These calculated values have been blurred a little, so none is exact

Within approximate hybrid DFT (HSE06), a pair made of F at an interstitial site and F at an interstitial site in 4H-SiC (No. 186) is found to have an association energy ((F$_{\mathrm{i}}$–F$_{\mathrm{i}}$)$^{×}$ from F$_{\mathrm{i}}$′ + F$_{\mathrm{i}}^{•}$, positive = bound) of 1.64 eV. A pair made of a Hf substitutional on In and a Zn-on-Ga antisite defect in InGaZnO$_4$ (No. 10) (long-range-ordered alloy) was studied in approximate hybrid DFT (HSE06), where its association energy ((Hf$_{\mathrm{In}}$–Zn$_{\mathrm{Ga}}$)$^{×}$ from Hf$_{\mathrm{In}}^{•}$ + Zn$_{\mathrm{Ga}}$′, positive = bound) equals 0.13 eV.